Properties predicted by machine learning for real and hypothetical materials.

Ru2Rh3Pt3 (space group Immm), (110) surface by ML-DFT (r2SCAN) → surface energy 2.28 J m-2
Ni(001) on LaScO3(100) (orthorhombic perovskite structure) by ML-r2SCAN+rVV10 with HSE06 band edges → φBn 2.27 eV
amorphous Mg56Zn29Ti15 oxide by ML-DFT (r2SCAN) (remark: a learned potential made the glass) → static dielectric constant ε0 13.3
Pm-3m ScRh3(111) on I41/amd ScPO4(110) by ML-r2SCAN+rVV10 (remark: this method failed a lab check) → work of separation W_sep 1.26 J m-2
KMgF3 (100)/TlAgTe (100) interface by ML-r2SCAN+rVV10 with HSE06 band edges → valence band offset of KMgF3 with respect to TlAgTe -5.12 eV
rhombohedral GaInMg3O6 (space group #160) by ML-hybrid DFT (HSE06) → predicted VBM–CBM gap 3.75 eV
triclinic Mo8Co4Fe3O6 (110) (space group #1) by ML-DFT (r2SCAN) → surface energy 1.90 J m-2
amorphous Hf51Si39Zr10 oxide by ML-r2SCAN+rVV10 (remark: a learned potential made the glass) → mass per unit volume 6.12 g/cm^3
hexagonal Ta2CN (space group #194) by ML-r2SCAN, quasi-harmonic to first order → αV/3 at 300 K (r2SCAN) 5.2 ×10⁻⁶ K⁻¹
monoclinic CdAg2SiSe3O (space group #8), V_{O} defect by ML-hybrid DFT (HSE06) (remark: further charges may be stable) → (0/−1) thermodynamic transition level above the valence band edge 1.20 eV
amorphous Si60C23O17 at 2.229 g/cm³ by ML-r2SCAN+rVV10 (remark: a learned potential made the glass) → tensile modulus 119 GPa
Mo3Ga/a-HfO2, interfacial oxygen 2 nm⁻² by ML-DFT (r2SCAN) (remark: a learned potential made the glass) → rigid work of separation 2.48 J m-2
Fe2P3 (space group P4/mmm) by ML-r2SCAN, quasi-harmonic to first order → αV/3 at 300 K (r2SCAN) 7.3 ×10⁻⁶ K⁻¹
triclinic Sc2Hg4S6ICl (space group #1) by ML-r2SCAN+rVV10 → predicted VBM–CBM gap 1.93 eV
monolayer SnSe2 on TiSe2 by ML-r2SCAN+rVV10 with HSE06 band edges (remark: this method failed a lab check) → φBn 0.40 eV
GaAs (110)/CsCl (110) interface by ML-r2SCAN+rVV10 with HSE06 band edges → valence band offset of GaAs with respect to CsCl 2.86 eV